As21Se55S24 glass by ML-DFT-HSE06 (remark: a learned potential made the glass) -> estimated E_gap (excl. tail states) 2.4 eV